# Estimates from a network trained on simulations for materials that may not exist

Calculations on hexagonal Ba2Co9Au in P-6m2, hexagonal with ML-r²SCAN yield a room-temperature resistivity of 29.6 uOhm cm.

Calculations on a GaAs0.125Sb0.875/InSb heterostructure on InP(001) with ML-HSE06 + spin-orbit coupling (remark: this method failed a lab check) yield a CBO (InSb − GaAs0.125Sb0.875) of -0.36 eV.

Calculations on 80SiO2·14.7TiO2·5.3B2O3 glass with ML-r2SCAN+rVV10 (remark: a learned potential made the glass) yield a volumetric mass density of 2.31 g/cm³.

Calculations on an In0.4375Ga0.5625Sb/InAs heterostructure on GaSb(110) with ML-HSE06 + spin-orbit coupling (remark: this method failed a lab check) yield a CBO (InAs − In0.4375Ga0.5625Sb) of -0.88 eV.

Calculations on monoclinic Sr3Ti2Sn3Se11 in P2_1/m, monoclinic with ML-r2SCAN+rVV10 (remark: without LO-TO splitting) yield a highest optical phonon frequency at Γ of 289 cm^-1.

With ML-r²SCAN, we obtain for the tetragonal Co5Au2Ga2 (213) surface in I4/mmm, tetragonal a specific surface energy of 1.45 J/m².

With ML-RPBE, we obtain for the monoclinic Li3Cu7P4 (100) surface in C2/m, monoclinic a H adsorption energy (RPBE) of -0.11 eV.

Calculations on 87ZnO·11.3Ga2O3·1.7In2O3 glass with ML-r2SCAN+rVV10 (remark: a learned potential made the glass) yield a volumetric mass density of 5.47 g/cm³.

Calculations on monoclinic ordered Mg0.25Cd0.75Te in Pm, monoclinic with ML-r²SCAN yield a ΔH_f of -0.67 eV per atom.

With ML-r²SCAN, we obtain for TaNbCrRu in F-43m an ω_p of 3.89 eV.

Calculations on WS2(0001) [P6_3/mmc] on a ZnGeP2(100) [I-42d] substrate with ML-r2SCAN+rVV10 with HSE06 band edges yield a VBO (WS2 − ZnGeP2) of 0.10 eV.

Calculations on tetragonal EuSnBr4 in I4_1/a, tetragonal with ML-r2SCAN+rVV10 yield a predicted band gap E_g of 0.66 eV.

With ML-r2SCAN+rVV10 with HSE06 band edges, we obtain for a film of Pd(111) [Fm-3m] on In2S3(001) [I4_1/amd] (remark: this method failed a lab check) an n-type Schottky barrier of 0.10 eV.

Calculations on monoclinic SrVF7 in P2_1/m, monoclinic with ML-r²SCAN yield a bulk modulus B_0 of 49.0 GPa.

Calculations on orthorhombic La3CuPd in Cmcm, orthorhombic with ML-r²SCAN yield a modulus of elasticity in shear of 14.5 GPa.

With ML-r²SCAN, we obtain for tetragonal Hf5CuIr4 in P4/mmm, tetragonal a ΔH_f of -0.80 eV per atom.